Estimated by a model fitted to DFT

{"compound": "zinc blende gallium antimonide", "system": "Zr-on-Ga substitution paired with a Ti-on-Ga substitution", "method": "estimated HSE06 hybrid DFT", "pairing energy (energy released on pairing) for Ti(Ga) (q = +1) + Zr(Ga) (q = +1) ⇌ (Ti(Ga)-Zr(Ga)) (q = +2) [eV]": -0.18}
{"compound": "ZrSiO4", "space_group": "I41/amd", "system": "Na on Zr's site next to Y on Zr's site", "method": "estimated HSE06 hybrid DFT", "pairing energy (energy released on pairing) for Fermi level at the valence band maximum [eV]": 0.43}
{"compound": "h-BN", "space_group": "P63/mmc", "system": "Cl on N's site next to Fe on B's site", "method": "surrogate HSE06 hybrid DFT", "pairing energy (energy released on pairing) for Cl(N) (q = +1) + Fe(B) (q = -1) ⇌ (Cl(N)-Fe(B)) (q = 0) [eV]": 2.73}
{"compound": "c-silicon", "system": "substitutional Te atom paired with a substitutional Cl atom", "method": "ML-estimated HSE06 hybrid DFT", "pairing energy (energy released on pairing) for Cl(Si) (q = +1) + Te(Si) (q = +1) ⇌ (Cl(Si)-Te(Si)) (q = +2) [eV]": 1.79}
{"compound": "4H-silicon carbide", "system": "S-on-C substitution paired with an Au-on-Si substitution", "method": "surrogate HSE06 hybrid DFT", "pairing energy (energy released on pairing) for Au(Si) (q = -2) + S(C) (q = +2) ⇌ (Au(Si)-S(C)) (q = 0) [eV]": 2.95}
{"compound": "monoclinic InGaZnO4 (IGZO)", "space_group": "P2/m, no. 10", "system": "Zn vacancy paired with a Na-on-Ga substitution, ordered alloy", "method": "ML-HSE06 hybrid DFT", "pairing energy (energy released on pairing) for Fermi level at the conduction band minimum [eV]": -1.26}
{"compound": "hexagonal lanthana", "space_group": "P-3m1, no. 164", "system": "interstitial vanadium paired with a Sc-on-La substitution", "method": "ML-predicted HSE06 hybrid DFT", "pairing energy (energy released on pairing) for Sc(La) (q = 0) + vanadium(i) (q = +3) ⇌ (Sc(La)-vanadium(i)) (q = +3) [eV]": 0.78}
{"compound": "zinc-blende ZnS", "space_group": "F-43m", "system": "Ge on Zn's site next to interstitial N", "method": "ML-HSE06 hybrid DFT", "pairing energy (energy released on pairing) for neutral defects [eV]": 1.22}
{"compound": "diamond-cubic germanium", "system": "interstitial F paired with a substitutional N atom", "method": "ML-HSE06 hybrid DFT", "pairing energy (energy released on pairing) for N(Ge) (q = -1) + F(i) (q = -1) ⇌ (N(Ge)-F(i)) (q = -2) [eV]": 0.31}
{"compound": "MgO", "space_group": "Fm-3m", "system": "Sc on Mg's site next to interstitial H", "method": "estimated HSE06 hybrid DFT", "pairing energy (energy released on pairing) for neutral defects [eV]": 3.23}
{"compound": "β-gallium(III) oxide", "space_group": "C2/m, no. 12", "system": "Se-on-O substitution paired with a B-on-Ga substitution", "method": "estimated HSE06 hybrid DFT", "pairing energy (energy released on pairing) for B(Ga) (q = 0) + Se(O) (q = +2) ⇌ (B(Ga)-Se(O)) (q = +2) [eV]": 1.14}
{"compound": "HfZrO4", "space_group": "Pc", "system": "Al on Zr's site next to interstitial Cr, an ordered alloy", "method": "surrogate HSE06 hybrid DFT", "pairing energy (energy released on pairing) for Al(Zr) (q = -1) + Cr(i) (q = +3) ⇌ (Al(Zr)-Cr(i)) (q = +2) [eV]": 1.7}
{"compound": "β-silicon nitride", "system": "Zn-on-Si substitution paired with a B-on-Si substitution", "method": "ML-estimated HSE06 hybrid DFT", "pairing energy (energy released on pairing) for B(Si) (q = 0) + Zn(Si) (q = 0) ⇌ (B(Si)-Zn(Si)) (q = 0) [eV]": 0.69}
{"compound": "ferroelectric orthorhombic hafnia", "system": "Ti-on-Hf substitution paired with a P-on-O substitution", "method": "ML-predicted HSE06 hybrid DFT", "pairing energy (energy released on pairing) for P(O) (q = -1) + Ti(Hf) (q = 0) ⇌ (P(O)-Ti(Hf)) (q = -1) [eV]": 0.75}
{"compound": "2H-aluminum nitride", "system": "Si-on-N substitution paired with a Ca-on-Al substitution", "method": "surrogate HSE06 hybrid DFT", "pairing energy (energy released on pairing) for Ca(Al) (q = -1) + Si(N) (q = 0) ⇌ (Ca(Al)-Si(N)) (q = -1) [eV]": 0.24}
{"compound": "cubic boron arsenide", "system": "interstitial Cr paired with a Ta-on-B substitution", "method": "surrogate HSE06 hybrid DFT", "pairing energy (energy released on pairing) for Ta(B) (q = +1) + Cr(i) (q = +1) ⇌ (Ta(B)-Cr(i)) (q = +2) [eV]": 0.28}